GaMgO(PO₄) (space group P-1, no. 2) | ML-r2SCAN meta-GGA | frequency of the strongest IR mode: 985 cm-1
Cu₂ZnSiS₄ (space group I-42m, no. 121) | ML-r²SCAN and PBEsol+U | frequency of the strongest IR mode: 477 cm-1
ZrSnGe₂O₇ (space group C2, no. 5) | ML-r2SCAN meta-GGA | frequency of the strongest IR mode: 675 cm-1
K₆Al₃ZnSb₃O₁₆ (space group Cmcm, no. 63) | ML-r2SCAN meta-GGA | frequency of the strongest IR mode: 667 cm-1
MgHgGe₂P₄ (space group I-4, no. 82) | ML-r²SCAN+rVV10 and r²SCAN | frequency of the strongest IR mode: 371 cm-1
In₅Ga₃Si₂As₂N₆ (space group C2, no. 5) | ML-r²SCAN+rVV10 and r²SCAN | frequency of the strongest IR mode: 790 cm-1
SrSbF₇ (space group P-1, no. 2) | ML-r2SCAN meta-GGA | frequency of the strongest IR mode: 598 cm-1
Mn₃TeS₂ (space group Ibam, no. 72) | ML-r²SCAN and PBEsol+U | frequency of the strongest IR mode: 284 cm-1
Ra₄Zr₃TiO₁₂ (space group P2₁/m, no. 11) | ML-r2SCAN meta-GGA | frequency of the strongest IR mode: 140 cm-1
Ba₅Fe₄Se₁₁ (space group Pmn2₁, no. 31) | ML-r²SCAN+rVV10 and HSE06 | frequency of the strongest IR mode: 237 cm-1
Ta₂Rh₂AlSb (space group I-42d, no. 122) | ML-r2SCAN meta-GGA | frequency of the strongest IR mode: 243 cm-1
AgCaCrF₆ (space group P-31c, no. 163) | ML-r²SCAN+U and HSE06 | frequency of the strongest IR mode: 462 cm-1
CuFeSe(PSe₄) (space group Pnma, no. 62) | ML-r²SCAN and HSE06 | frequency of the strongest IR mode: 407 cm-1
Ba₂InGaSi₂H₂ (space group P3m1, no. 156) | ML-r2SCAN meta-GGA | frequency of the strongest IR mode: 924 cm-1
K₃Sc₃Bi₄W₁₂O₄₈ (space group Fm-3, no. 202) | ML-r2SCAN meta-GGA | frequency of the strongest IR mode: 740 cm-1
HgP₂ (space group P6₃/mmc, no. 194) | ML-r²SCAN+rVV10 and r²SCAN | frequency of the strongest IR mode: 152 cm-1
LiMg₂GaTe₄ (space group I-42m, no. 121) | ML-r²SCAN+rVV10 and r²SCAN | frequency of the strongest IR mode: 273 cm-1
CrNb₃(AsO₄)₆ (space group R3, no. 146) | ML-r²SCAN+U and HSE06 | frequency of the strongest IR mode: 764 cm-1
Ca₂GaNbO₆ (space group C2/m, no. 12) | ML-r2SCAN meta-GGA | frequency of the strongest IR mode: 306 cm-1
BaLaAgSeS₂ (space group Cmcm, no. 63) | ML-r²SCAN+rVV10 and r²SCAN | frequency of the strongest IR mode: 157 cm-1
Eu2(SiN2)Cl2 (space group C2/m) | ML-r²SCAN and HSE06 | frequency of the strongest IR mode: 1014 cm-1
MgSc₂F₈ (space group P2₁/c, no. 14) | ML-r2SCAN meta-GGA | frequency of the strongest IR mode: 460 cm-1
NaNbSiS₉O₃₂ (space group P-1, no. 2) | ML-r2SCAN meta-GGA | frequency of the strongest IR mode: 1002 cm-1
Ag2GaO(BO3) (space group P-3) | ML-r2SCAN meta-GGA | frequency of the strongest IR mode: 1199 cm-1